Surrogate-model predictions

A complex of a K_i interstitial and a N interstitial in ferroelectric orthorhombic HfO2 was studied in estimated HSE06 (remark: shallow levels aren't counted), where its transition level above valence band (+4/+3) equals 1.1 eV.
A complex of a Na_Hf substitution and tantalum in place of one zirconium atom in HfZrO4 (space group Pc) (an ordered alloy) was studied in ML-HSE06 (remark: shallow levels aren't counted), where its location of ε(0/-2) above the valence band edge equals 1.38 eV.
In on the As sublattice paired with Mo occupying one Ga site at nearest-neighbour distance in CuAu-I ordered InGaAs2 (space group P-4m2) (an ordered alloy) was studied in ML-HSE06 (remark: shallow levels aren't counted), where its thermodynamic +1/0 level above the valence band equals 0.16 eV.
The I_O-Nb_Mg pair in periclase (MgO) was studied in surrogate HSE06 (remark: shallow levels aren't counted), where its ε(+3/+2) referenced to the valence band edge equals 3.15 eV.
Within surrogate HSE06, Cl on O's site next to Mg on Zr's site in zircon, ZrSiO4 (remark: shallow levels aren't counted) is found to have a ε(0/-1) referenced to the valence band edge of 0.92 eV.
Ca on Al's site next to interstitial C in zinc-blende AlAs was studied in ML-estimated HSE06 (remark: shallow levels aren't counted), where its transition level above valence band (-1/-2) equals 1.91 eV.
An extra K atom between lattice sites in the first coordination shell of a single S atom replacing O in rutile SnO2 (space group P42/mnm) was studied in ML-estimated HSE06 (remark: shallow levels aren't counted), where its transition level above valence band (+3/+1) equals 1 eV.
Within estimated HSE06, the nearest-neighbour pair of the C_i defect and one Al atom in place of a host Y atom in cubic Y2O3 (space group Ia-3) (remark: shallow levels aren't counted) is found to have a transition level above valence band (+2/+1) of 2.99 eV.